Learned estimates of DFT results for real and hypothetical materials (not calculations)

Nd₄C₃O₄ in P1̄ / ML-r2SCAN (remark: without LO-TO splitting) / highest zone-center phonon frequency 1582 cm⁻¹
CaScAgSe3 in P21/m / ML-r2SCAN+rVV10 (remark: without LO-TO splitting) / highest zone-center phonon frequency 259 cm⁻¹
Ba3YRhO6 in R-3c / ML-r2SCAN (remark: without LO-TO splitting) / highest zone-center phonon frequency 543 cm⁻¹
C₅H₅N₆NaO in P2₁/c / ML-r2SCAN (remark: without LO-TO splitting) / highest zone-center phonon frequency 3457 cm⁻¹
NO₂ in C222₁ / ML-r2SCAN (remark: without LO-TO splitting) / highest zone-center phonon frequency 1898 cm⁻¹
MnP₂O₇ in R3̄ / ML-r2SCAN+U (remark: without LO-TO splitting) / highest zone-center phonon frequency 1214 cm⁻¹
Ni₂NbO₅ in P2 / ML-r2SCAN+U (remark: without LO-TO splitting) / highest zone-center phonon frequency 783 cm⁻¹
Ce4US10 in I4/m / ML-r2SCAN (remark: without LO-TO splitting) / highest zone-center phonon frequency 311 cm⁻¹
Cs₃NaW₂O₈ in P3̄m1 / ML-r2SCAN (remark: without LO-TO splitting) / highest zone-center phonon frequency 956 cm⁻¹
Th₃Si₂ in P4/mbm / ML-r2SCAN (remark: without LO-TO splitting) / highest zone-center phonon frequency 297 cm⁻¹
NaGa₂CuPb₄O₈ in P1̄ / ML-r2SCAN+U (remark: without LO-TO splitting) / highest zone-center phonon frequency 683 cm⁻¹
Co5NiSb3 in P63/mcm / ML-r2SCAN (remark: without LO-TO splitting) / highest zone-center phonon frequency 285 cm⁻¹